# Approximate values from a learned model (not first-principles results)

## AgN4Zr6 [Cmcm]
ML-r²SCAN results
lowest plasmon: 14.9 eV

## PtTi3V [P3]
ML-r²SCAN results
lowest plasmon: 12.1 eV

## AgGaNi3 [P31m]
ML-r²SCAN results
lowest plasmon: 12.7 eV

## Fe6PdN [P-1]
ML-r²SCAN results
lowest plasmon: 12.9 eV

## Al3Hf3N6P3Th4Y8 [P4/nmm]
ML-r²SCAN results
lowest plasmon: 14.7 eV

## Hf2MoNb [F-43m]
ML-r²SCAN results
lowest plasmon: 11.7 eV

## Co2Fe13Rh5 [I4/mmm]
ML-r²SCAN results
lowest plasmon: 8.5 eV

## Au7In7Pd3Pt4 [P21/m]
ML-r²SCAN results
lowest plasmon: 12.2 eV

## Ba2Sr3Y3 [I212121]
ML-r²SCAN results
lowest plasmon: 7.6 eV

## Al2Au2Zn [Immm]
ML-r²SCAN results
lowest plasmon: 13.2 eV

## RhPdAgGe [F-43m]
ML-r²SCAN results
lowest plasmon: 15.2 eV

## ordered Ca0.25Ba0.75Al2 [R3m]
ML-r²SCAN results
lowest plasmon: 11.5 eV